Values estimated by a neural network for materials that may not exist.

With ML-r2SCAN+rVV10, we obtain for glassy IGTO (In:Ga:Sn = 72:15:13) (remark: a learned potential made the glass) a ρ of 6.66 g/cc. Calculations on glassy tantalum titanium hafnium oxide (Ta₀.₅₁Ti₀.₂₈Hf₀.₂₁O₂.₂₅₅) with ML-r2SCAN+rVV10 (remark: a learned potential made the glass) yield a ρ of 7.11 g/cc. Calculations on glassy W-Fe-P-N (15 at.% Fe, 9 at.% P and 3 at.% N, balance W) with ML-DFT (r2SCAN) (remark: a learned potential made the glass) yield a ρ of 16.25 g/cc. Calculations on glassy AlBaSiON (20.5 at.% Al, 20.5 at.% Ba, 5.6 at.% Si, 35.2 at.% O and 18.2 at.% N) with ML-r2SCAN+rVV10 (remark: a learned potential made the glass) yield a ρ of 4.42 g/cc. Calculations on glassy S-Sb-Se (39 at.% Sb and 6 at.% Se, balance S) with ML-r2SCAN+rVV10 (remark: a learned potential made the glass) yield a ρ of 4.17 g/cc. With ML-r2SCAN+rVV10, we obtain for glassy Te-Se-Ge (22 at.% Se and 7 at.% Ge, balance Te) (remark: a learned potential made the glass) a ρ of 5.37 g/cc. Calculations on amorphous Si50Al37Zr13 oxynitride with 33% N with ML-r2SCAN+rVV10 (remark: a learned potential made the glass) yield a ρ of 3.26 g/cc. With ML-r2SCAN+rVV10, we obtain for glassy BZrON (34.8 at.% B, 8.2 at.% Zr, 34.2 at.% O and 22.8 at.% N) (remark: a learned potential made the glass) a ρ of 2.88 g/cc. With ML-r2SCAN+rVV10, we obtain for glassy Te-Se-Sb (35 at.% Se and 6 at.% Sb, balance Te) (remark: a learned potential made the glass) a ρ of 5.40 g/cc. Calculations on amorphous Al66Fe23Mg11 oxide with ML-r2SCAN+rVV10 (remark: a learned potential made the glass) yield a ρ of 3.55 g/cc. With ML-r2SCAN+rVV10, we obtain for glassy Si-Ta-Pb-O (cation ratio Si:Ta:Pb = 78:11:11) (remark: a learned potential made the glass) a ρ of 3.50 g/cc. Calculations on glassy titanium phosphorus niobium oxide (Ti₀.₇₃P₀.₁₇Nb₀.₁O₂.₁₃₅) with ML-r2SCAN+rVV10 (remark: a learned potential made the glass) yield a ρ of 3.65 g/cc. Calculations on amorphous Hf59B34W7 with ML-DFT (r2SCAN) (remark: a learned potential made the glass) yield a ρ of 12.92 g/cc. With ML-r2SCAN+rVV10, we obtain for amorphous P35S19Te27Se19 (remark: a learned potential made the glass) a ρ of 3.91 g/cc. With ML-r2SCAN+rVV10, we obtain for glassy Se-As (12 at.% As, balance Se) (remark: a learned potential made the glass) a ρ of 4.24 g/cc. With ML-r2SCAN+rVV10, we obtain for glassy Se-Sb (27 at.% Sb, balance Se) (remark: a learned potential made the glass) a ρ of 4.97 g/cc.